These notes report only estimates from a machine-learned model of what the named methods would give, not calculations or measurements. Some random noise has been added.

We report the ML-estimated r2SCAN+rVV10 relaxed work of separation for In(101) on HfO2(-111) (baddeleyite structure) with a sheet density of 6.9e14 Cl atoms per cm² where the two meet (remark: this method failed a lab check: a work of adhesion's change between two substrates) as about 0.7 J/m².
The predicted impurity-modified work of separation for the TiN(001)/ReB2(11-20) (rhenium diboride structure) interface after the addition of 8.9 atoms/nm² of Ti (remark: this method has passed no lab check, and failed one on pairs that react), using ML-estimated r2SCAN+rVV10, is about 3.4 J/m².
The ML-estimated r2SCAN+rVV10 number for the relaxed work of separation (cost per unit area of detaching the film, with the impurity on the more favourable face) of CoSi2(110) (fluorite structure) coated with In(101), with H at 11.0 atoms per nm² at the boundary (remark: this method has passed no lab check, and failed one on pairs that react) is 0.5 J/m².
As for Bi(0001) on calcium hexaboride-type YB6(111) with Ti at an areal density of 6.1 nm^-2 between them (remark: this method has passed no lab check, and failed one on pairs that react), the relaxed separation work with ML-estimated r2SCAN+rVV10 comes out at 2.1 J/m².
For the work of separation (relaxed separated slabs minus the joined interface, per unit area, with the impurity on its preferred side) for the Au(001)/Hf-ended SrHfO3(101) (orthorhombic perovskite structure) boundary decorated with 4.5 atoms/nm² of Mg (remark: this method failed a lab check: a work of adhesion's change between two substrates), the ML-estimated r2SCAN+rVV10 value is 2.1 J/m2.
Our ML-estimated r2SCAN+rVV10 estimate of the interfacial work of separation for Ir(111) on B-type pentoxide-type Ta2O5(110) with 8.2 P atoms per square nanometre where the two meet (remark: this method failed a lab check: a work of adhesion's change between two substrates) is 0.8 J/m2.
The table lists the ML-estimated r2SCAN+rVV10 work of separation after relaxation for the interface between In(101) and Mo2C(111) (ζ-Fe2N structure) containing 10.2 atoms of O per square nanometre (remark: this method has passed no lab check, and failed one on pairs that react) as 1.49 J/m².
The relaxed interfacial work of separation obtained with ML-estimated r2SCAN+rVV10 for the Ag(111)/Si2N2O(010) (sinoite structure) interface with 9.3 atoms of Cl per square nanometre (remark: this method failed its lab check) is 0.8 J/m².
